{"formula": "Bi3LuSb2O11 (11-1)", "sg": "Pc", "xc": "ML-DFT (r2SCAN)", "ionisation energy [eV]": 6.0}
{"formula": "yttrium palladium antimonide YPdSb", "sg": "F-43m", "case": "H_i", "xc": "ML-hybrid DFT (HSE06)", "remark": "further charges may be stable", "trap level Et − Ev (-/0) [eV]": 0.1}
{"formula": "Na3TcF8", "sg": "I-42m", "xc": "ML-DFT (r2SCAN)", "hole effective mass mp* [m₀]": 18}
{"formula": "Ca-ended orthorhombic perovskite-type CaZrO3(010) covered by Li(110)", "xc": "ML-r²SCAN+rVV10 with HSE06 band edges", "n-type SBH [eV]": 1.0}
{"formula": "LiSbO(As2O7)", "sg": "P2_1/c", "xc": "ML-DFT (r2SCAN)", "estimated bandgap energy [eV]": 3.0}
{"formula": "SrO-ended cubic perovskite-type SrTiO3(001) covered by Fe(110)", "xc": "ML-r²SCAN+rVV10 with HSE06 band edges", "n-type SBH [eV]": 0.3}
{"formula": "barium titanium oxide BaTiO3", "sg": "Pnma", "case": "(103) surface plane", "xc": "ML-RPBE", "CO adsorption energy (RPBE) [eV]": -0.2}
{"formula": "potassium tantalum oxide KTa5O13", "sg": "C2/c", "xc": "ML-DFT (r2SCAN)", "hole effective mass mp* [m₀]": 5}